| crystal | symmetry | theory | result |
|---|---|---|---|
| MgPtZn | Cmcm | ML-r²SCAN, quasi-harmonic to first order | mean linear thermal expansion at 300 K by r2SCAN 14.6 10⁻⁶/K |
| Bi₂₃AlGe₂O₄₀ | P1 | ML-rev-vdW-DF2 | formation energy -1.41 eV/atom |